Please note that all values here are machine-learned estimates of the indicated method's results, not actual calculations or measurements. Some random noise has been added.

The surrogate r2SCAN result for the segregation energy (negative when the best interface site is more stable than a site inside the semiconductor) of an interstitial Zn atom at the interface of SiGe(110) with an overlayer of Ni2Si (Co2Si type) (remark: an idealized interface) is -1.84 eV.
This section concerns MoSi2(001) (molybdenum disilicide structure) covered first with S at an areal density of 13.3 nm^-2 and then with Re(0001) (remark: this method has passed no lab check, and failed one on pairs that react), whose work of separation (relaxed, with the impurity staying on whichever surface gives the lower energy) in surrogate r2SCAN+rVV10 is 1.70 J/m2.
Surrogate r2SCAN puts the segregation energy (dopant energy at the best interface site minus that inside the semiconductor) for interstitial Hf at the plane of contact between amorphous Al2Si2O7 and Ge(001) (remark: an idealized interface; a learned potential made the glass) at -4.98 eV.
Turning to Pb(001) deposited over N at a coverage of 0.56 ML on NiSi(011) (MnP structure) (remark: this method has passed no lab check, and failed one on pairs that react), the surrogate r2SCAN+rVV10 relaxed work of separation amounts to 1.38 J/m².
For the neutral binding energy (referenced to the two isolated neutral defects, positive if pairing is favoured) of the 1NN complex of an extra W atom between lattice sites with interstitial Na in tetragonal SrTiO3, surrogate HSE06 yields 0.5 eV.
Property: neutral-pair binding energy (positive when the pair is more stable than its separate neutral parts); system: a complex of a single Co interstitial and Br occupying one O site at nearest-neighbour separation in quartz-type GeO2; surrogate HSE06 value: about -0.3 eV.
The surrogate r2SCAN prediction for the segregation energy per atom (most stable interface position minus a position inside the semiconductor) of the W_i defect at the buried interface of Pt3Sn (relaxed from COD 1523555)-covered Ge(110) (remark: an idealized interface) is -3.77 eV.
Going by surrogate r2SCAN, the dopant segregation energy for an extra Fe atom between lattice sites at the interface of Si(001) with an overlayer of HfZn2 (remark: an idealized interface) should be about -2.3 eV.
At the surrogate r2SCAN level, the minimum segregation energy (interface minus semiconductor interior, at the most favourable site) for an interstitial Pd atom at the buried interface of Mo8P5-covered Si(111) (remark: an idealized interface) is -1.2 eV.
Evaluating the film-substrate work of separation (including relaxation, with the impurity remaining on the surface where it is more stable) for aluminium diboride-type ScB2(10-11) covered first with 11.9 atoms of N per square nanometre and then with Mo(110) (remark: not checked against measurements) with surrogate r2SCAN gives about 3.9 J/m².
The surrogate HSE06 result for the total cluster binding energy of a dopant-vacancy complex of composition P2Zn2V in Si (remark: all defects neutral) is about 7.3 eV.
The value we adopt for the surrogate r2SCAN+rVV10 relaxed separation work (lower of the values for leaving the impurity on the film or on the substrate) of the Cr(110)/rock salt-type MgO(110) junction incorporating 1/3 ML of Cl (remark: this method failed a lab check: a work of adhesion's change between two substrates) is 0.5 J/m².
With the surrogate r2SCAN functional, the dopant segregation energy for one B atom in place of a host Ge atom where amorphous Lu2O3 meets Ge(001) (remark: an idealized interface; a learned potential made the glass) works out to about -1.5 eV.
Checked the surrogate HSE06 defect-defect binding energy for the N_O substitutional defect in the first coordination shell of Br occupying one O site in HfZrO4 (remark: all defects neutral) and got 3.5 eV.
Note on the Al/Ge(001) interface with substitutional Be on the Ge site (remark: an idealized interface): interfacial segregation energy (energy at the preferred interface site, taking the semiconductor interior as zero) with surrogate r2SCAN is -0.6 eV.
